formula & space group & functional & shear modulus [GPa] \\
\hline
YNiIn & #62 & ML-PBEsol & 29.2 \\
Ag$_{2}$TeSe$_{3}$ & #9 & ML-r2SCAN+rVV10 & 10.9 \\